{"formula": "HfNbN (hafnium niobium nitride)", "sg": "P4/nmm, No. 129", "case": "(1 1 0) surface", "xc": "ML-r2SCAN", "electron work function [eV]": 3.73}
{"formula": "Ta21V7TeSe8S3", "sg": "Cm, No. 8", "xc": "ML-r²SCAN+rVV10", "ħω_p [eV]": 1.84}